Estimates, from a fitted model

ML-estimated band gap [eV]:
Ag3LiS4Ti = 2.1
B3P2RbS10 = 3.5
Ba2InLiS4 = 3.2
BaO11P2Ta2 = 4.0
Sr2SnSe4 = 1.9
Bi4Mn3S9 = 1.0
Cu2.07Zn1.007Mg0.053Ge0.86Si0.1Se4 = 1.5
O7Tb2Zr2 = 4.7
K0.1Rb0.9AsO2 = 3.9
Ca2MnO7Si2 = 5.0
Ga2FeMoSe6 = 1.0
CdHRb2SbSe4 = 2.1
Sb1.9Bi0.1Te3 = 0.23
Ga1.37Sb0.63Se0.3 = 0.67
AsMn2O4 = 3.7
BrK3La6O10 = 4.8
AgBi3K2Se6 = 0.74
CuGeTe7Y3 = 0.9
AsMg3P = 1.4
H3Sn = 4.8
La6O4N3Br = 2.8
Ca2CrO4 = 1.1
Cs2Ir0.77Sn0.23I6 [Fm-3m] = 1.2
AgBiO2 = 2.1
K4S11Ta2 = 2.5
SrTiAl0.08N1.92 = 1.6
Li10Zn4Ge4S17 = 3.2
Y4Ti(SO)4 = 1.0
O2P2S3Sr2 = 3.1
B3CsMg2O7 = 7.0
Ba2CeSO7 = 3.3
Ti2.91V0.09O5 = 0.38